| compound | space group | case | theory | heat of solution from its element [eV] |
|---|---|---|---|---|
| face-centered cubic zinc | - | Pb at infinite dilution | ML-r2SCAN | 1.26 |
| Sr | P63/mmc | dilute Co solute | ML-r2SCAN | 1.45 |
| Co | I4/mmm | dilute Sr solute | ML-r2SCAN | 4.68 |
| antimony (Sb) | R-3m | Au at infinite dilution | ML-r2SCAN+rVV10 | 0.64 |
| body-centered cubic niobium | - | Ru at infinite dilution | ML-r2SCAN | -1.14 |
| α-chromium | - | Mn at infinite dilution | ML-r2SCAN | 0.26 |
| Ag | Fm-3m | dilute Bi solute | ML-r2SCAN | 0.58 |
| fcc copper | - | Al at infinite dilution | ML-r2SCAN | -0.76 |
| bcc molybdenum | - | Cu at infinite dilution | ML-r2SCAN | 1.12 |
| zirconium (Zr) | P63/mmc | W at infinite dilution | ML-r2SCAN | 1.41 |
| Ga | Im-3m | dilute Ir solute | ML-r2SCAN | -0.93 |
| bcc nickel | - | Cu at infinite dilution | ML-r2SCAN | 0.21 |
| fcc platinum | - | Ba at infinite dilution | ML-r2SCAN | 1.43 |